Machine-learning estimates, not calculations

Crystal; Functional; Work of separation per unit area [J/m2]
Fm-3m La(111) on Pm-3n Cr3Si(100); ML-r2SCAN+rVV10; 3.26